Rough figures, taken from calculations and perturbed at random.

Modelling diffusion of O-site F via O vacancies in rhombohedral LaAlO3 (q=+1) (remark: At the highest saddle the closed shell isn't the lowest electronic state) with approximate HSE06, one finds that the top of the highest hop in which the guest moves is 3.4 eV.
The approximate HSE06 value of the transition level below conduction band (+1/-1) for a H–Al defect pair (H_i–Al_Y) in C-type Y2O3 is about 2.38 eV.
Note that the approximate r²SCAN+rVV10 with HSE06 band edges valence offset (film less substrate) for TlSe (211) deposited on Sc2Te3 (001) is 0.2 eV.
Within approximate r2SCAN, the migration barrier (in all three dimensions) for diffusion of S-site O via S vacancies in zinc-blende ZnS (q=+2) comes to 1.4 eV.
If you need the segregation energy from the bulk for the Ga-on-Si defect in atomic layer 4 (site 1, next to 4 Si atoms) of the Si/amorphous Ti0.50Si0.50 junction, sample 3, approximate r²SCAN (VASP, relaxed) gives -0.92 eV.
Going by approximate r²SCAN+rVV10 with HSE06 band edges, the conduction offset (film less substrate) for rhombohedral CuAlO2 (01-12) deposited on rhombohedral InSe (0001) should be 2.6 eV.
The approximate r2SCAN lowest energy found relative to the nearest pair (charge 0, 4.57 Å apart) for Al on Zn's site next to N on O's site in wurtzite ZnO (P63mc) is about 0.28 eV.
When a Ge–Al defect pair (GeSi–AlSi) in β-Si3N4 is treated with approximate HSE06, the binding energy (positive if they attract) (between neutral defects) is about 0.36 eV.
With exchange and correlation described by approximate r2SCAN, the transition level above valence band (0/-1) for a Mg–As defect pair (MgSi–AsSi) in 4H-SiC is about 0.5 eV.
What does approximate HSE06 give for the binding energy (positive if they attract) (between neutral defects) of a Li–S defect pair (Li_i–S_O) in monoclinic HfO2 (P21/c, No. 14) (remark: some electrons of S_O–Li_i(0) may be the host's own; a level of S_O–Li_i may be missing)? 0.2 eV.
The approximate r²SCAN+rVV10 work of separation for F-43m InSb(110) on P4mm PbTiO3(100) is 0.69 J/m².
The partition energy (inside In0.5Ga0.5As less inside InP) obtained with approximate r2SCAN for S in place of As or P at the interface of In0.5Ga0.5As on InP(001) (1.43×10¹⁴ per cm²) is 0.09 eV.
In approximate r2SCAN, the segregation energy at the deepest site associated with Co in Rh at 500 K is about -0.25 eV.
